According to ML-HSE, K6Y3Np3Nb2Te21 (C2, No. 5) has a predicted electronic band gap of 0.25 eV.
At the ML-r2SCAN+rVV10 with HSE06 band edges level, a film of CaAg(001) (Cmcm) on SnS(100) (Pnma) (remark: this method failed a lab check) shows an n-type barrier height of 0.15 eV.
According to an ML model of a dielectric-dependent hybrid+SOC, the SrSnO3/YGa0.5In0.5O3 interface, coherently strained to (001)-oriented KTaO3 (remark: this method failed a lab check) has a band offset CBM(YGa0.5In0.5O3) − CBM(SrSnO3) of 1.44 eV.
At the ML-r2SCAN+U and HSE06 level, FeAg3AsPO8 (C2/c) shows a static relative permittivity of 11.6.
According to ML-r2SCAN+rVV10 with HSE06 band edges, a film of Pd(110) (Fm-3m) on AlGaN2(110) (Pmc2_1) [wurtzite (10-10)] (remark: this method failed a lab check) has an n-type barrier height of 2.46 eV.
At the ML-HSE level, LaYH4 (P4/nmm) shows a predicted electronic band gap of 0.00 eV.
According to ML-r²SCAN, Sc6BeGa5Cu4 (R-3m, No. 166) has a plasma frequency of 2.80 eV.
According to ML-r2SCAN+rVV10, Pmn21 WTe2(001) on F-43m GaAs(110) (remark: this method failed a lab check) has a work of separation of 0.26 J m-2.
According to ML-r²SCAN, ordered Sr1.6Ca2.4Sn0.4Ge0.6O2 (Pnma, No. 62) has a predicted electronic band gap of 0.31 eV.
According to ML-r²SCAN, Tb4Yb3Ni3Sn3Rh (C2/m, No. 12) has a plasma frequency of 1.67 eV.
At the ML-r2SCAN+rVV10 level, the (100) facet of RbAgMoS4 (I-4, No. 82) shows a valence band maximum below the vacuum level of 5.95 eV.
According to ML-r²SCAN, Mg2TaPd3Sb3 (Cc) has an E_f of -0.56 eV/atom.